A fitted model's guesses.

## TaNbO5 (space group No. 15)
ML-HSE06 results
electronic permittivity: 4.73

## Ca3MoO6 (space group No. 14)
an ML model of a calculation of effective masses (r²SCAN on HSE06's structure, without spin-orbit coupling) results
mean hole mass: 5.8 mₑ

## amorphous P14Ge12Te35Se39
ML-r²SCAN with HSE06's shift results
remark: a learned potential made the glass; this method failed a lab check
predicted Tauc gap: 0.96 eV

## Al0.4375Ga0.5625As0.625Sb0.375/In0.0625Al0.5625Ga0.375As0.5Sb0.5 on InP(001)
ML-HSE06+SOC results
remark: this method failed a lab check
electron barrier from the first layer into the second: 0.19 eV

## ordered Hf0.5Ti0.5O2 (space group No. 13), Nb on the Hf site (Nb_Hf)
ML-r²SCAN with HSE06 band edges results
remark: further charges may be stable
transition level above valence band (0/-1): 3.98 eV

## Zr5Sn (space group Cmmm)
ML-r2SCAN results
remark: without LO-TO splitting
highest zone-center phonon: 201 cm-1

## HgCaF3 (space group No. 62), F vacancy (V_F)
ML-r²SCAN with HSE06 band edges results
remark: further charges may be stable
transition level above valence band (0/-1): 2.63 eV

## RbSH (space group Pcca), (101) surface
ML-r²SCAN+rVV10 results
surface energy: 0.25 J/m2